compound	method	remark	result
a-Ge0.63Sc0.37O1.298N0.345	an ML model of a learned potential	-	density 3.94 g/cc
LuTi in contact with a-HfO2	ML-r2SCAN	a learned potential made the glass; this method failed a lab check	metal gate effective work function 3.33 eV